the La0.5Y0.5InO3/Sr0.5Ca0.5SnO3 heterojunction, coherently strained to (001)-oriented SrHfO3 was studied in an ML model of a dielectric-dependent hybrid + spin-orbit coupling (remark: this method failed a lab check), where its CBO (Sr0.5Ca0.5SnO3 relative to La0.5Y0.5InO3) equals -1.28 eV.
the PbZr0.25Sn0.75O3/K0.5Na0.5TaO3 heterojunction, coherently strained to (001)-oriented LaScO3 was studied in an ML model of a dielectric-dependent hybrid + spin-orbit coupling (remark: this method failed a lab check), where its CBO (K0.5Na0.5TaO3 relative to PbZr0.25Sn0.75O3) equals -0.32 eV.
Within an ML model of a dielectric-dependent hybrid + spin-orbit coupling, the SrZr0.25Ge0.75O3/Ba0.5Sr0.5GeO3 heterojunction, coherently strained to (001)-oriented SrTiO3 (remark: this method failed a lab check) is found to have a CBO (Ba0.5Sr0.5GeO3 relative to SrZr0.25Ge0.75O3) of -2.90 eV.
Within an ML model of a dielectric-dependent hybrid + spin-orbit coupling, the KTaO3/Ba0.5Sr0.5TiO3 heterojunction, coherently strained to (001)-oriented SrTiO3 (remark: this method failed a lab check) is found to have a CBO (Ba0.5Sr0.5TiO3 relative to KTaO3) of -0.03 eV.
Within an ML model of a dielectric-dependent hybrid + spin-orbit coupling, the KTaO3/Ba0.5Ca0.5TiO3 heterojunction, coherently strained to (001)-oriented PbHfO3 (remark: this method failed a lab check) is found to have a CBO (Ba0.5Ca0.5TiO3 relative to KTaO3) of -0.22 eV.
Within an ML model of a dielectric-dependent hybrid + spin-orbit coupling, the β-Al0.25In0.25Ga1.5O3/β-AlGaO3 heterojunction, coherently strained to (010)-oriented β-In0.25Ga1.75O3 (remark: this method failed a lab check) is found to have a CBO (β-AlGaO3 relative to β-Al0.25In0.25Ga1.5O3) of 1.00 eV.
Within an ML model of a dielectric-dependent hybrid + spin-orbit coupling, the K0.5Ag0.5TaO3/AgSbO3 heterojunction, coherently strained to (001)-oriented SrTiO3 (remark: this method failed a lab check) is found to have a CBO (AgSbO3 relative to K0.5Ag0.5TaO3) of -2.16 eV.
the SrTiO3/SrSnO3 heterojunction, coherently strained to (001)-oriented KNbO3 was studied in an ML model of a dielectric-dependent hybrid + spin-orbit coupling (remark: this method failed a lab check), where its CBO (SrSnO3 relative to SrTiO3) equals 0.14 eV.
β-AlGaO3/β-AlIn0.5Ga0.5O3 on β-Al0.25Ga1.75O3(010) was studied in an ML model of a dielectric-dependent hybrid + spin-orbit coupling (remark: this method failed a lab check), where its CBO (β-AlIn0.5Ga0.5O3 relative to β-AlGaO3) equals -1.12 eV.
the β-AlGaO3/β-Al0.25In0.5Ga1.25O3 heterojunction, coherently strained to (001)-oriented β-Al0.25Ga1.75O3 was studied in an ML model of a dielectric-dependent hybrid + spin-orbit coupling (remark: this method failed a lab check), where its CBO (β-Al0.25In0.5Ga1.25O3 relative to β-AlGaO3) equals -1.15 eV.
the La0.5Bi0.5YO3/La0.5Bi0.5ScO3 heterojunction, coherently strained to (001)-oriented KTaO3 was studied in an ML model of a dielectric-dependent hybrid + spin-orbit coupling (remark: this method failed a lab check), where its CBO (La0.5Bi0.5ScO3 relative to La0.5Bi0.5YO3) equals -0.32 eV.
Within an ML model of a dielectric-dependent hybrid + spin-orbit coupling, the BiScO3/Ba0.5Ca0.5TiO3 heterojunction, coherently strained to (001)-oriented KTaO3 (remark: this method failed a lab check) is found to have a CBO (Ba0.5Ca0.5TiO3 relative to BiScO3) of -0.89 eV.
Within an ML model of a dielectric-dependent hybrid + spin-orbit coupling, LaGa0.25Y0.75O3/SrTiO3 on NdScO3(001) (remark: this method failed a lab check) is found to have a CBO (SrTiO3 relative to LaGa0.25Y0.75O3) of -2.82 eV.
Within an ML model of a dielectric-dependent hybrid + spin-orbit coupling, the β-(In0.25Ga0.75)2O3/β-Al1.25In0.25Ga0.5O3 heterojunction, coherently strained to (−201)-oriented β-Ga2O3 (remark: this method failed a lab check) is found to have a CBO (β-Al1.25In0.25Ga0.5O3 relative to β-In0.5Ga1.5O3) of 0.93 eV.
the Ba0.5Ca0.5Hf0.25Sn0.75O3/SrSn0.75Ti0.25O3 heterojunction, coherently strained to (001)-oriented GdScO3 was studied in an ML model of a dielectric-dependent hybrid + spin-orbit coupling (remark: this method failed a lab check), where its CBO (SrSn0.75Ti0.25O3 relative to Ba0.5Ca0.5Hf0.25Sn0.75O3) equals 0.28 eV.
the Na0.5Ag0.5NbO3/K0.5Na0.5SbO3 heterojunction, coherently strained to (001)-oriented KTaO3 was studied in an ML model of a dielectric-dependent hybrid + spin-orbit coupling (remark: this method failed a lab check), where its CBO (K0.5Na0.5SbO3 relative to Na0.5Ag0.5NbO3) equals -1.59 eV.
β-AlGaO3/β-AlIn0.25Ga0.75O3 on β-Ga2O3(010) was studied in an ML model of a dielectric-dependent hybrid + spin-orbit coupling (remark: this method failed a lab check), where its CBO (β-AlIn0.25Ga0.75O3 relative to β-AlGaO3) equals -0.47 eV.
the SrGeO3/YGa0.25Lu0.75O3 heterojunction, coherently strained to (001)-oriented SrHf0.5Sn0.5O3 was studied in an ML model of a dielectric-dependent hybrid + spin-orbit coupling (remark: this method failed a lab check), where its CBO (YGa0.25Lu0.75O3 relative to SrGeO3) equals 3.80 eV.
the SrZrO3/KTaO3 heterojunction, coherently strained to (001)-oriented K0.5Na0.5Ta0.25Nb0.75O3 was studied in an ML model of a dielectric-dependent hybrid + spin-orbit coupling (remark: this method failed a lab check), where its CBO (KTaO3 relative to SrZrO3) equals -1.90 eV.
Within an ML model of a dielectric-dependent hybrid + spin-orbit coupling, the β-(Al0.375Ga0.625)2O3/β-Co0.75Sc0.25GaO3 heterojunction, coherently strained to (010)-oriented β-Ga2O3 (remark: this method failed a lab check) is found to have a CBO (β-Co0.75Sc0.25GaO3 relative to β-Al0.75Ga1.25O3) of -0.48 eV.
the CaZr0.5Ge0.5O3/AgSbO3 heterojunction, coherently strained to (001)-oriented LSAT was studied in an ML model of a dielectric-dependent hybrid + spin-orbit coupling (remark: this method failed a lab check), where its CBO (AgSbO3 relative to CaZr0.5Ge0.5O3) equals -4.04 eV.
the β-(Al0.75Ga0.25)2O3/β-(Al0.375Ga0.625)2O3 heterojunction, coherently strained to (010)-oriented β-Ga2O3 was studied in an ML model of a dielectric-dependent hybrid + spin-orbit coupling (remark: this method failed a lab check), where its CBO (β-Al0.75Ga1.25O3 relative to β-Al1.5Ga0.5O3) equals -0.69 eV.
Within an ML model of a dielectric-dependent hybrid + spin-orbit coupling, the β-(Al0.25Ga0.75)2O3/β-(Al0.625Ga0.375)2O3 heterojunction, coherently strained to (001)-oriented β-AlGaO3 (remark: this method failed a lab check) is found to have a CBO (β-Al1.25Ga0.75O3 relative to β-Al0.5Ga1.5O3) of 0.79 eV.
Within an ML model of a dielectric-dependent hybrid + spin-orbit coupling, the La0.5Y0.5Al0.25In0.75O3/CaTiO3 heterojunction, coherently strained to (001)-oriented Ba0.5Sr0.5HfO3 (remark: this method failed a lab check) is found to have a CBO (CaTiO3 relative to La0.5Y0.5Al0.25In0.75O3) of -1.47 eV.
Within an ML model of a dielectric-dependent hybrid + spin-orbit coupling, β-Al1.25In0.5Ga0.25O3/β-Al1.5In0.25Ga0.25O3 on β-Al0.75Ga1.25O3(−201) (remark: this method failed a lab check) is found to have a CBO (β-Al1.5In0.25Ga0.25O3 relative to β-Al1.25In0.5Ga0.25O3) of 0.43 eV.
Within an ML model of a dielectric-dependent hybrid + spin-orbit coupling, the K0.5Ag0.5TaO3/AgTaO3 heterojunction, coherently strained to (001)-oriented SrTiO3 (remark: this method failed a lab check) is found to have a CBO (AgTaO3 relative to K0.5Ag0.5TaO3) of 0.09 eV.
Within an ML model of a dielectric-dependent hybrid + spin-orbit coupling, the BaTiO3/K0.5Ag0.5NbO3 heterojunction, coherently strained to (001)-oriented LaScO3 (remark: this method failed a lab check) is found to have a CBO (K0.5Ag0.5NbO3 relative to BaTiO3) of -0.35 eV.
Within an ML model of a dielectric-dependent hybrid + spin-orbit coupling, the LaInO3/SrZrO3 heterojunction, coherently strained to (001)-oriented SrHf0.5Ti0.5O3 (remark: this method failed a lab check) is found to have a CBO (SrZrO3 relative to LaInO3) of 0.25 eV.
Within an ML model of a dielectric-dependent hybrid + spin-orbit coupling, NaTa0.25Sb0.75O3/KTaO3 on KTaO3(001) (remark: this method failed a lab check) is found to have a CBO (KTaO3 relative to NaTa0.25Sb0.75O3) of 0.42 eV.
the BaSn0.25Ti0.75O3/Sr0.5Pb0.5Hf0.5Ti0.5O3 heterojunction, coherently strained to (001)-oriented LaGaO3 was studied in an ML model of a dielectric-dependent hybrid + spin-orbit coupling (remark: this method failed a lab check), where its CBO (Sr0.5Pb0.5Hf0.5Ti0.5O3 relative to BaSn0.25Ti0.75O3) equals 0.87 eV.
Within an ML model of a dielectric-dependent hybrid + spin-orbit coupling, the LaSc0.5In0.5O3/BaSnO3 heterojunction, coherently strained to (001)-oriented CaZrO3 (remark: this method failed a lab check) is found to have a CBO (BaSnO3 relative to LaSc0.5In0.5O3) of -3.70 eV.
Within an ML model of a dielectric-dependent hybrid + spin-orbit coupling, the β-AlIn0.25Ga0.75O3/β-Al1.25In0.5Ga0.25O3 heterojunction, coherently strained to (001)-oriented β-Al0.75In0.25GaO3 (remark: this method failed a lab check) is found to have a CBO (β-Al1.25In0.5Ga0.25O3 relative to β-AlIn0.25Ga0.75O3) of -0.10 eV.